| Formula | Symmetry | Theory | Shear modulus [GPa] |
|---|---|---|---|
| BaSrHfO5 | No. 62 | ML-DFT (r2SCAN) | 52 |
| Cr8NbSn7GeAs7O48 | No. 35 | ML-r2SCAN+U | 124 |